Estimates from a network trained on simulations for real and hypothetical materials (not first-principles results).

Ag2Se2O7 (P-1), V_O defect; ML-DD-RSH-CAM (remark: further charges may be stable); transition level above valence band (+1/0): 1.39 eV
Hf2CdYN2(10-12) (P63/mmc); ML-r²SCAN; surface energy: 1.68 J/m²
SnPtS(001) (P21/c), from the bulk band edges; ML-r²SCAN; ionization potential: 5.23 eV
Ba2MgB2Te4S2 (P-1), (100) surface; ML-r²SCAN; ionization potential: 5.11 eV
Pt2PdTaB (P4/mmm); ML-r²SCAN; plasma frequency: 3.68 eV
Cr(110) on B2O3(01−11) (trigonal boria structure); ML-r²SCAN+rVV10 with HSE06 band edges; electron barrier: 3.23 eV
melt-quenched amorphous Si0.38Zr0.36Hf0.26O2; ML-r²SCAN+rVV10 (remark: a learned potential made the glass); density: 5.17 g/cm³
W3Bi5Tl3Ba3O21 (P-4m2), Nb_W defect; ML-HSE (remark: further charges may be stable); transition level above valence band (0/-1): 0.23 eV
cubic antiperovskite Sr3BiN(110) on monoclinic MgGeO3(110); ML-r²SCAN+rVV10 (remark: this method failed a lab check); work of separation: 0.78 J/m²
cubic ScNiBi(110) on a hexagonal LaSeF(10-12) substrate; ML-r²SCAN+rVV10 with HSE06 band edges; valence offset (film less substrate): 2.29 eV
Sr0.5Ba0.5ZrO3/Ba0.5Sr0.5Zr0.75Hf0.25O3, pseudomorphic on PbZr0.5Sn0.5O3(001); an ML model of a dielectric-dependent hybrid + spin-orbit coupling (remark: this method failed a lab check); electron barrier from the first layer into the second: 0.04 eV
In2NiGeO6 (C2221); ML-r²SCAN+U; shear modulus: 81 GPa